Properties predicted by machine learning for materials that may not exist (not calculations).

Crystal; Symmetry; Theory; Predicted band gap [eV]
InNiAgF₆; #163; ML-r2SCAN+U; 2.2
Nb₂Sc₃Si₉; #24; ML-r²SCAN; 0.0
ZnPtY₂; #38; ML-r²SCAN; 0.0
ScLaO₂Se; #33; ML-r²SCAN; 2.8
Cu₂LaSrSi₂; #164; ML-r²SCAN; 0.0
MoIn₂Th₂Hf; #74; ML-r²SCAN; 0.0
Rh₃SrGe₂; #47; ML-r²SCAN; 0.0
Fe₂V₂N₅; #166; ML-r²SCAN; 0.0